Surrogate-model predictions

At the ML-HSE06 level, a complex of an extra, interstitial Cu atom and interstitial Si in diamond cubic Si (Fd-3m) shows a binding energy (positive if they attract) (Fermi level at the conduction band's bottom) of 1.59 eV.